{"formula": "K2Se(110) [Fm-3m] grown on C(100) [Fd-3m], coincidence cell 2", "xc": "ML-r2SCAN+rVV10", "remark": "this method failed a lab check", "W_sep [J/m2]": 0.9}
{"formula": "Im-3m Ta(100) on P4/nmm NaMgAs(001), fit 2", "xc": "ML-r2SCAN+rVV10", "remark": "this method failed a lab check", "W_sep [J/m2]": 0.9}
{"formula": "SiSe2(010) [Ibam] grown on MgTe2O5(110) [Pbcn]", "xc": "ML-r2SCAN+rVV10", "remark": "this method failed a lab check", "W_sep [J/m2]": 0.2}
{"formula": "FeAl6(001) [Cmcm] grown on AlN(0001)B [P6_3mc], coincidence cell 3", "xc": "ML-r2SCAN+rVV10", "remark": "this method failed a lab check", "W_sep [J/m2]": 3.2}